Task: estimate the ML-r²SCAN result for AgLa on amorphous HfSiO4 (remark: a learned potential made the glass).
Answer: unrelaxed work of separation 2.27 J/m²